Machine-learning estimates, not calculations

film of Pt (001) on brookite-type TiO2 (110); estimated r2SCAN+rVV10 (remark: this method failed a lab check: a work of adhesion's change between two substrates); work of separation: 1.07 J/m²
Ti2Se (100) [Pnnm] grown on InSe (0001) [P-6m2]; estimated r2SCAN+rVV10 (remark: this method failed a lab check: work of separation); work of separation: 1.61 J/m²